Surrogate-model predictions

| crystal | theory | remark | interfacial work of separation [J m⁻²] |
|---|---|---|---|
| Pm-3m NdCd(110) on C2/c Y2MoO6(010) | ML-r²SCAN+rVV10 | this method failed a lab check: work of separation | 2.1 |
| Bi₂Al₄O₉(010) (Pbam) covered by FePt(100) (P4/mmm) | ML-r²SCAN+rVV10 | this method failed a lab check: work of separation | 0.95 |
| Ti₃Se₄(10-10) (P6₃/m) covered by TaN(11-20) (P-62m) | ML-r²SCAN+rVV10 | - | 1.89 |
| Ibam SiS2(010) on F-43m GaP(100) | ML-r²SCAN+rVV10 | - | 0.34 |
| P6/mmm LaGa2(0001) on P-421c Pd4S(110) | ML-r²SCAN+rVV10 | - | 3.6 |
| TmNiSb(110) (F-43m) covered by CdCN₂(01-12) (R-3m) | ML-r²SCAN+rVV10 | - | 1.25 |
| CuPd(110) coating on α-silicon nitride-type Si₃N₄(0001) | ML-r²SCAN+rVV10 | this method failed its lab check | 1.71 |
| TmIn₃(100) (Pm-3m) covered by TaSi₂(10-11) (P6₄22) | ML-r²SCAN+rVV10 | - | 2.36 |
| Rb₂O(110) (Fm-3m) covered by BeS(110) (F-43m) | ML-r²SCAN+rVV10 | - | 1.22 |
| Nb₅B₆(010) (Cmmm) covered by Nb₅Te₄(110) (I4/m) | ML-r²SCAN+rVV10 | - | 2.29 |
| P42/mnm TiO2(110) on P63/m Si3N4(11-20) | ML-r²SCAN+rVV10 | - | 2.2 |
| Ta₂B(101) (I4/mcm) covered by Ti₂N(111) (P4₂/mnm) | ML-r²SCAN+rVV10 | - | 4.21 |